Within ML-r2SCAN meta-GGA, Zr3Au5 (space group P4/mmm) is found to have a hydrostatic bulk modulus of 152 GPa.
Within ML-r2SCAN+rVV10, SnTaS4 (space group Pmn21) is found to have a hydrostatic bulk modulus of 27 GPa.
Within ML-r2SCAN meta-GGA, Nb5Sn13 (space group No. 65) is found to have a hydrostatic bulk modulus of 97 GPa.
Within ML-r2SCAN meta-GGA, AuCu7 (space group No. 225) is found to have a hydrostatic bulk modulus of 162 GPa.
Sr3Pt4Pd2 (space group No. 12) was studied in ML-r2SCAN meta-GGA, where its hydrostatic bulk modulus equals 97 GPa.
Within ML-r2SCAN+rVV10, MgGa2Te4 (space group No. 166) is found to have a hydrostatic bulk modulus of 29 GPa.
Hf2ZrAu9 (space group R-3m) was studied in ML-r2SCAN meta-GGA, where its hydrostatic bulk modulus equals 154 GPa.
Within ML-r2SCAN meta-GGA, BaPtGa3 (space group I4mm) is found to have a hydrostatic bulk modulus of 69 GPa.
Within ML-r2SCAN meta-GGA, NdRe2Si2B (space group No. 123) is found to have a hydrostatic bulk modulus of 186 GPa.
Within ML-r2SCAN meta-GGA, Rh2Au3ZnGa4 (space group No. 115) is found to have a hydrostatic bulk modulus of 140 GPa.
Within ML-r2SCAN meta-GGA, ZrZn3Cu8O12 (space group No. 57) is found to have a hydrostatic bulk modulus of 147 GPa.
Within ML-r2SCAN meta-GGA, Ti3TcMo4Au (space group No. 123) is found to have a hydrostatic bulk modulus of 213 GPa.